Estimates for ideal, clean interfaces

{"compound": "TiB (001)/Zn2SnO4 (001) [spinel (100)] junction", "method": "ML-r2SCAN+rVV10", "remark": "this method failed a lab check: work of separation", "ideal work of separation (W_sep) [J m-2]": 3.24}
{"compound": "PdAs2 (100)/CuCrO2 (01-12) junction", "method": "ML-r2SCAN+rVV10", "remark": "this method failed a lab check: work of separation", "ideal work of separation (W_sep) [J m-2]": 1.03}
{"compound": "Li2PdO2 (011)/SrMg2N2 (0001) junction", "method": "ML-r2SCAN+rVV10", "ideal work of separation (W_sep) [J m-2]": 0.93}
{"compound": "Co2FeAl (111)/TbAs (100) junction", "method": "ML-r2SCAN+rVV10", "ideal work of separation (W_sep) [J m-2]": 2.75}
{"compound": "PrPt2 (111)/La10Si8O3 (10-10) junction", "method": "ML-r2SCAN+rVV10", "ideal work of separation (W_sep) [J m-2]": 2.61}
{"compound": "Ta2AlC (0001)/GdNbO4 (110) junction", "method": "ML-r2SCAN+rVV10", "remark": "this method failed a lab check: work of separation", "ideal work of separation (W_sep) [J m-2]": 1.77}
{"compound": "Pnma CaSnO3(100) on P-4m2 CdZnTe2(100) [zincblende (110)]", "method": "ML-r2SCAN+rVV10", "ideal work of separation (W_sep) [J m-2]": 0.51}
{"compound": "I4/mcm Ta2Ni(211) on Pm-3m Ti3AlN(111)", "method": "ML-r2SCAN+rVV10", "ideal work of separation (W_sep) [J m-2]": 4.59}
{"compound": "LaGa2 (0001)/LaZn (100) junction", "method": "ML-r2SCAN+rVV10", "ideal work of separation (W_sep) [J m-2]": 2.76}
{"compound": "Re (0001)/NaBr (110) junction", "method": "ML-r2SCAN+rVV10", "remark": "this method failed a lab check: work of separation", "ideal work of separation (W_sep) [J m-2]": 0.57}
{"compound": "Cu (110)/BaAg5 (11-21) junction", "method": "ML-r2SCAN+rVV10", "ideal work of separation (W_sep) [J m-2]": 2.18}
{"compound": "AlN (0001)A/CuAlSe2 (101) junction", "method": "ML-r2SCAN+rVV10", "ideal work of separation (W_sep) [J m-2]": 1.3}